Surrogate-model predictions

surrogate DFT-HSE06 gives a Nb dopant on a Hf site adjacent to a Re dopant on a Hf site in m-HfO₂ (remark: shallow levels aren't counted) a transition level above valence band (+3/+2) of 2.37 eV.
estimated DFT-HSE06 predicts that Cl in an interstitial position adjacent to H in an interstitial position in rutile TiO₂ in P4₂/mnm (remark: shallow levels aren't counted) has a transition level above valence band (+2/+1) of 2.08 eV.
ML-predicted DFT-HSE06 gives an As dopant on a Ga site adjacent to a Ca dopant on a Ga site in GaN (remark: shallow levels aren't counted) a transition level above valence band (+1/-1) of 2.94 eV.
estimated DFT-HSE06 gives a Si dopant on an Al site adjacent to Cr in an interstitial position in AlN (remark: shallow levels aren't counted) a transition level above valence band (+2/+1) of 3.04 eV.
estimated DFT-HSE06 predicts that a Si dopant on a Ga site adjacent to Be in an interstitial position in GaP (remark: shallow levels aren't counted) has a transition level above valence band (+3/+1) of 0.63 eV.
ML-predicted DFT-HSE06 predicts that a Be dopant on a Ga site adjacent to Ni in an interstitial position in beta-Ga₂O₃ in C2/m (remark: shallow levels aren't counted) has a transition level above valence band (0/-1) of 3.83 eV.
ML-predicted DFT-HSE06 gives Si on C's site next to interstitial Cu in C in Fd-3m (remark: shallow levels aren't counted) a transition level above valence band (0/-1) of 4.2 eV.
estimated DFT-HSE06 gives a C dopant on an Al site adjacent to a Sc dopant on an Al site in α-Al₂O₃ (remark: shallow levels aren't counted) a transition level above valence band (+3/+2) of 0.21 eV.
ML-predicted DFT-HSE06 gives substitutional Pd adjacent to Cu in an interstitial position in Si (remark: shallow levels aren't counted) a transition level above valence band (+1/0) of 0.48 eV.
estimated DFT-HSE06 gives a Cl dopant on a C site adjacent to Li in an interstitial position in 4H-SiC (remark: shallow levels aren't counted) a transition level above valence band (0/-1) of 3.11 eV.
ML-estimated DFT-HSE06 predicts that a Re dopant on a Si site adjacent to a Ti dopant on a Si site in β-Si₃N₄ in P6₃/m (remark: shallow levels aren't counted) has a transition level above valence band (+1/0) of 2.6 eV.
ML-predicted DFT-HSE06 predicts that a Re dopant on a B site adjacent to an Y dopant on a B site in cubic BAs (remark: shallow levels aren't counted) has a transition level above valence band (+2/+1) of 0.56 eV.
surrogate DFT-HSE06 predicts that Co in an interstitial position adjacent to vanadium in an interstitial position in monoclinic ZrO₂ (remark: shallow levels aren't counted) has a transition level above valence band (0/-1) of 4.69 eV.
estimated DFT-HSE06 predicts that an As dopant on a Zr site adjacent to an Y dopant on a Si site in zircon-type ZrSiO₄ (remark: shallow levels aren't counted) has a transition level above valence band (0/-2) of 4.08 eV.
ML-estimated DFT-HSE06 predicts that a Te dopant on an O site adjacent to a Te dopant on an O site in ZnO (remark: shallow levels aren't counted) has a transition level above valence band (+2/+1) of 0.83 eV.
ML-estimated DFT-HSE06 gives a Na dopant on a Zr site adjacent to Mn in an interstitial position in ordered Hf₀.₅Zr₀.₅O₂ in Pc (an ordered alloy) (remark: shallow levels aren't counted) a transition level above valence band (+3/+2) of 1.04 eV.
surrogate DFT-HSE06 gives a Ta dopant on a Sn site adjacent to a Te dopant on an O site in rutile SnO₂ in P4₂/mnm (remark: shallow levels aren't counted) a transition level above valence band (+3/+1) of 0.91 eV.